* MoS2 (0001) [P63/mmc] on top of ZrO2 (011) [Pbca]: ML-r²SCAN+rVV10 with HSE06 band edges ΔE_v (MoS2 relative to ZrO2) 1.5 eV
* PbS (100) [Fm-3m] on top of CaCN2 (01-12) [R-3m]: ML-r²SCAN+rVV10 with HSE06 band edges ΔE_v (PbS relative to CaCN2) 1.4 eV
* Bi2GeTe4 (0001) [R-3m] on top of Si (110) [Fd-3m]: ML-r²SCAN+rVV10 with HSE06 band edges ΔE_v (Bi2GeTe4 relative to Si) 0.0 eV
* BN (0001) [P63/mmc] on top of Ag2SeO4 (001) [Fddd]: ML-r²SCAN+rVV10 with HSE06 band edges ΔE_v (BN relative to Ag2SeO4) 0.2 eV
* BeSe (110) [F-43m] on top of YNiSb (110) [F-43m]: ML-r²SCAN+rVV10 with HSE06 band edges ΔE_v (BeSe relative to YNiSb) -1.7 eV
* F-43m InP(100) on Fd-3m ZnGa2O4(100), fit 2: ML-r²SCAN+rVV10 with HSE06 band edges ΔE_v (InP relative to ZnGa2O4) 2.7 eV
* R-3m NaHF2(01-12) on Imma Zn2SnO4(001) [spinel (100)], fit 2: ML-r²SCAN+rVV10 with HSE06 band edges ΔE_v (NaHF2 relative to Zn2SnO4) -4.0 eV
* MgNb2O6 (100) [Pbcn] on top of BaTiSi3O9 (0001) [P-6c2]: ML-r²SCAN+rVV10 with HSE06 band edges ΔE_v (MgNb2O6 relative to BaTiSi3O9) -0.7 eV
* P63/mmc BaAgSb(10-10) on Pna21 MgGeN2(120): ML-r²SCAN+rVV10 with HSE06 band edges ΔE_v (BaAgSb relative to MgGeN2) 2.5 eV
* BaB2O4 (11-20) [R3c] on top of BN (110) [F-43m]: ML-r²SCAN+rVV10 with HSE06 band edges ΔE_v (BaB2O4 relative to BN) -1.3 eV
* BN (0001) [P63/mmc] on top of CuAlS2 (110) [I-42d]: ML-r²SCAN+rVV10 with HSE06 band edges ΔE_v (BN relative to CuAlS2) -0.5 eV
* CaF2 (111) [Fm-3m] on top of Ba3MgNb2O9 (11-20) [P-3m1]: ML-r²SCAN+rVV10 with HSE06 band edges ΔE_v (CaF2 relative to Ba3MgNb2O9) -2.7 eV